Machine-learning estimates for materials that may not exist

At the ML-HSE level, LiNaAu2Ti2O6 (C2/m) shows a predicted band gap of 2.23 eV. According to ML-HSE, Ca2Pt9Ge (Cmmm) has a predicted band gap of 0.00 eV. At the ML-HSE level, NaCaAlB26C6N20 (P3) shows a predicted band gap of 1.66 eV. At the ML-HSE level, Ag<sub>2</sub>PdSn (P6<sub>3</sub>/mmc, #194) shows a predicted band gap of 0.00 eV. At the ML-HSEsol level, Mg8Cd7Sn16GeSb32 (P-4) shows a predicted band gap of 0.26 eV. At the ML-HSE level, I<sub>2</sub>OPb<sub>2</sub> (C2/m, #12) shows a predicted band gap of 2.69 eV. According to ML-HSE, InIr<sub>7</sub>O<sub>48</sub>W<sub>16</sub> (Fmmm, #69) has a predicted band gap of 0.56 eV. According to ML-HSE, BaMnNiSe<sub>3</sub> (P-1, #2) has a predicted band gap of 0.88 eV. According to ML-HSE, AsBi<sub>3</sub>Cd<sub>3</sub>Sr (C2/m, #12) has a predicted band gap of 0.00 eV. According to ML-HSE, CuH<sub>8</sub>N<sub>10</sub>O<sub>12</sub> (P2<sub>1</sub>/c, #14) has a predicted band gap of 3.58 eV. According to ML-QSGW, SSc<sub>2</sub>Si (C2/m, #12) has a predicted band gap of 0.07 eV. According to ML-HSE, Bi<sub>31</sub>Cd<sub>16</sub>O<sub>64</sub>Y (Cm, #8) has a predicted band gap of 2.76 eV. According to ML-HSE, Au<sub>2</sub>BaBiSe<sub>4</sub> (Pban, #50) has a predicted band gap of 0.00 eV. According to ML-HSE, IN<sub>2</sub>Zn<sub>2</sub> (C2/c, #15) has a predicted band gap of 1.88 eV. According to ML-DD-r2SCANH with spin-orbit coupling, InSe<sub>6</sub>Y<sub>3</sub> (Cmc2<sub>1</sub>, #36) has a predicted band gap of 2.55 eV. At the ML-HSE level, CoF<sub>15</sub>Mn<sub>3</sub>Na<sub>4</sub>Rh (Cm, #8) shows a predicted band gap of 2.69 eV. According to ML-HSE, Al<sub>2</sub>Mg<sub>2</sub>PbSn (P-4m2, #115) has a predicted band gap of 0.00 eV. According to ML-HSE, Sr(BF4)2 (C2/m) has a predicted band gap of 10.32 eV. According to ML-HSE, LaMg2Ti4Os2 (Fd-3m) has a predicted band gap of 0.00 eV. At the ML-DD-r2SCANH with spin-orbit coupling level, Hf3CrSb6WS3O18 (Cc) shows a predicted band gap of 2.42 eV. At the ML-HSE level, HfN<sub>3</sub>Nb (Pnma, #62) shows a predicted band gap of 0.38 eV. At the ML-HSE level, Cs2MnTe2 (I-42d) shows a predicted band gap of 2.94 eV. According to ML-HSE, KNaIn2F8 (I-4) has a predicted band gap of 6.45 eV. At the ML-HSE level, Li<sub>5</sub>S<sub>4</sub>Sc (Pmmn, #59) shows a predicted band gap of 4.21 eV. According to ML-HSE, C<sub>16</sub>H<sub>24</sub>N<sub>2</sub>NiSe<sub>14</sub>S<sub>2</sub> (P-1, #2) has a predicted band gap of 1.03 eV. According to ML-HSE, Tl2Pt3Se4 (Fmmm) has a predicted band gap of 0.89 eV. According to ML-HSE, AgLaO<sub>2</sub> (P6<sub>3</sub>/mmc, #194) has a predicted band gap of 4.05 eV. According to ML-DD-r2SCANH with spin-orbit coupling, N<sub>4</sub>Si<sub>2</sub>Zr (P6<sub>1</sub>, #169) has a predicted band gap of 4.27 eV. At the ML-HSE level, AsCs<sub>2</sub>S<sub>5</sub> (P-1, #2) shows a predicted band gap of 2.78 eV. According to ML-HSE06+D3, As<sub>3</sub>GeLa<sub>4</sub>Sn<sub>3</sub>Yb (Cmm2, #35) has a predicted band gap of 0.00 eV. At the ML-HSE level, SrMg2Sn2O7 (I4/mmm) shows a predicted band gap of 3.68 eV. At the ML-HSE level, Y5SnTe5 (C2/m) shows a predicted band gap of 0.00 eV.